Neither calculated nor measured, every value below is a machine-learned model's estimate of what the named method would find. Some random noise has been added.

For the complex formed when interstitial Ag joins a vacancy with three In on neighbouring lattice sites in silicon (remark: all defects neutral), the interstitial trapping energy at the estimated HSE06 level of theory is 2.35 eV.
With estimated r2SCAN, the segregation energy for one S atom in place of a host Si atom at an interface site in the WSi2/SiGe(110) stack (remark: an idealized interface) is about -1.8 eV.
Estimated HSE06 pair stabilization energy (energy saved by combining two neutral defects into a neutral complex) for N occupying one O site as a nearest neighbour of In at a site normally held by La in LaAlO3 (R-3c): 0.8 eV.
The entry for hafnon, HfSiO4 containing Pt substituting for Hf and the Cd_Hf substitutional defect as nearest neighbours records the estimated HSE06 binding energy (neutral pair relative to its separate neutral parts, positive if bound) as 1.35 eV.
We report the estimated HSE06 pairwise binding energy for a complex of the As_S substitutional defect and an interstitial Cr atom at nearest-neighbour separation in bulk 2H-WS2 (remark: all defects neutral) as 1.3 eV.
Turning to a single C atom replacing Te and an adsorbed Cl atom on neighbouring sites in monolayer MoTe2, the estimated HSE06 pair stabilization energy (energy saved by combining two neutral defects into a neutral complex) amounts to 1.5 eV.
In the estimated HSE06 description of the vacancy-dopant cluster AlIn2V in silicon, the total binding energy (fully separated minus clustered, neutral charge states throughout) is 5.1 eV.
The defect-pair binding energy (all species neutral, positive for attraction) for the 1NN complex of a substitutional Ru atom with a single Cr interstitial in C, according to estimated HSE06, is 4.2 eV.
The estimated r2SCAN result for the relaxed work of separation (cost per unit area of detaching the film, with the impurity on the more favourable face) of the RuAl(110)/Si3N4(10-10) (β-silicon nitride structure) boundary decorated with S at an areal density of 6.3 nm^-2 (remark: not checked against measurements) is about 0.3 J/m2.
As for a substitutional Zn atom at the interface of Hf3Ge2 (U3Si2 type) on Si(001) (remark: an idealized interface), the bulk-to-interface transfer energy (dopant energy at the best interface site minus that in the semiconductor) with estimated r2SCAN comes out at about -2.20 eV.
If estimated HSE06 is used for a substitutional Zn atom paired with an interstitial Ta atom at nearest-neighbour distance in silicon (remark: all defects neutral), the resulting pair binding energy is 2.0 eV.
For TiO2 (P42/mnm) containing Si occupying one O site and H substituting for O as nearest neighbours, estimated HSE06 gives the binding energy (neutral pair relative to its separate neutral parts, positive if bound) as -0.67 eV.
This section concerns the Ag(111)-on-IrO2(100) (rutile structure) interface carrying N at an areal density of 11.3 nm^-2 (remark: not checked against measurements), whose work of separation (relaxed separated slabs minus the joined interface, per unit area, with the impurity on its preferred side) in estimated r2SCAN is 0.2 J/m².
The relaxed work of separation (impurity left on the energetically preferred surface) that estimated r2SCAN+rVV10 assigns to the interface between Nb(110) and TiO2-ended BaTiO3(001) (cubic perovskite structure) containing an amount of H equivalent to 1/3 ML (remark: this method failed a lab check: a work of adhesion's change between two substrates) is 2.96 J/m².
